Estimates, from a fitted model

# ML-estimated low-frequency dielectric constant; ML-estimated band gap energy [eV]; ML-estimated mean atomic volume [Å³]; ML-estimated Debye temperature [K]
Cs3Nb6Tm3In4O27 | 20.2 3.91 15.14 360
IrTi0.41Ge0.59O3 [P4mm] | 23.0 1.39 11.22 400
neodymium dioxide | 16.4 4.39 13.93 410
FeBrO | 10.1 2.30 18.41 230
EuFe2BrO4 | 14.6 1.83 14.92 310
Cs2GaC3O4 | 6.2 3.86 19.11 220
Ba4CeO10Sb3 | 18.2 2.54 18.98 260
SrNa2Ta2O7 | 38.5 3.85 13.15 450
Ba2TbNb0.9Ta0.1Ce0.018O6.04 [I4/m] | 39.3 3.76 15.16 400
MoC3OS2F7 | 4.38 2.65 15.10 200
Ca0.17Mg0.83O | 10.9 7.17 10.14 830
V2Cd3O8 | 10.9 3.05 12.93 350
Ba0.0092Al0.16CaSi1.92Co0.9108O6 | 8.4 3.97 11.15 610
AgInMoTeO8 | 14.0 2.79 13.08 310
Co2Ru2O7 | 19.5 0.40 10.26 480
Bi1.74Y0.26O3 | 44.9 2.95 16.12 260
Ca3W1.6Ir0.4O7 | 14.9 1.89 13.37 380
Sn0.38Ir0.62O2 | 14.1 1.12 11.17 460
Ca2NiSi2O7 | 11.4 5.19 12.57 510
CeTiNbO6 | 38.4 2.31 12.79 450
Mg0.9Cd0.1Cl2 | 6.1 6.83 22.6 270
Bi0.86Y0.14VO4 [I4_1/amd] | 34.8 2.72 14.03 320
Eu2MnCoS8Pb2 | 23.2 1.08 22.7 220
KFeSb2F9 | 9.3 3.25 15.73 250